{"compound": "CuAlCOCl4", "space_group": "P-1, triclinic", "method": "ML-r2SCAN+rVV10", "static k value": 4.1}
{"compound": "LiAl2SbTe2", "space_group": "I-4m2, tetragonal", "method": "ML-r2SCAN and r2SCAN+rVV10", "static k value": 9}
{"compound": "holmium gallium sulfide Ho3GaS6", "space_group": "Cmc2_1, orthorhombic", "method": "ML-r2SCAN and HSE06", "static k value": 12}
{"compound": "calcium chromium tantalum oxide Ca2CrTaO6", "space_group": "P2_1/m, monoclinic", "method": "ML-r2SCAN+U, with HSE06's ε∞", "static k value": 25}
{"compound": "Hg4SeS3", "space_group": "P3_221, trigonal", "method": "ML-r2SCAN and r2SCAN+rVV10", "static k value": 18}
{"compound": "cesium copper vanadium oxide CsCuVO4", "space_group": "P2_1, monoclinic", "method": "ML-r2SCAN+U and HSE06", "static k value": 8}
{"compound": "Cd4O3S", "space_group": "Pmm2", "method": "ML-r2SCAN and r2SCAN+rVV10", "static k value": 12}
{"compound": "Ba6Te3Se2O", "space_group": "C2/m, monoclinic", "method": "ML-r2SCAN and r2SCAN+rVV10", "static k value": 14}
{"compound": "Ga2C2O4", "space_group": "P2_1/c, monoclinic", "method": "ML-r2SCAN", "static k value": 9}
{"compound": "NdB2P5O17", "space_group": "P2/c, monoclinic", "method": "ML-r2SCAN", "static k value": 5.7}
{"compound": "AuAlSiO4", "space_group": "R3c", "method": "ML-r2SCAN", "static k value": 4.5}
{"compound": "Hf3Sc2VI6Cl12", "space_group": "Pnma", "method": "ML-r2SCAN+U and HSE06", "static k value": 6.2}
{"compound": "PbCdOCl2", "space_group": "P2_1/c, monoclinic", "method": "ML-r2SCAN", "static k value": 13}
{"compound": "Ba3Be4Ge4B4O21", "space_group": "Pc, monoclinic", "method": "ML-r2SCAN", "static k value": 9}
{"compound": "Ca2OS", "space_group": "P4/nmm, tetragonal", "method": "ML-r2SCAN and r2SCAN+rVV10", "static k value": 13}
{"compound": "HgAl4P4S", "space_group": "R3m, rhombohedral", "method": "ML-r2SCAN", "static k value": 11}
{"compound": "barium strontium sulfide Ba3SrS4", "space_group": "Cmmm, orthorhombic", "method": "ML-r2SCAN+rVV10 and PBEsol+U", "static k value": 14}
{"compound": "CuFeON", "space_group": "Pmc21", "method": "ML-r2SCAN", "static k value": 16}
{"compound": "thallium strontium fluoride TlSrF3", "space_group": "Pm-3m, cubic", "method": "ML-r2SCAN+U and HSE06", "static k value": 23}
{"compound": "SrSi6ON8", "space_group": "Imm2", "method": "ML-r2SCAN", "static k value": 14}
{"compound": "CaZrP2O8", "space_group": "P1", "method": "ML-r2SCAN", "static k value": 11}
{"compound": "Ag2Bi2C4S9O3", "space_group": "R3m, rhombohedral", "method": "ML-r2SCAN", "static k value": 16}
{"compound": "calcium hafnium chloride CaHfCl6", "space_group": "P-31m, trigonal", "method": "ML-PBE0", "static k value": 5.7}
{"compound": "nickel gallium oxide Ni7Ga2O10", "space_group": "P-1, triclinic", "method": "ML-r2SCAN+U and HSE06", "static k value": 11}